Estimates, from a fitted model

ML-estimated band gap energy [electronvolts]
Cs₃Zn(AuO₂)₅ = 2.1
FeC₂O₀.₀₈S₁.₉₂ = 2.1
K₀.₉₈Cs₀.₀₂ScSe₂O₆ = 5.2
Na₄H₈SrO₇ = 5.2
In₂Te₃As₂Se₅ = 1.1
SrGe(NbO4)2 (C2/c) = 3.9
Al₀.₆₉Ga₀.₃₁N = 5.0
Cd₀.₂Ga₀.₃₂Sb₀.₈Te₀.₆₈ = 0.66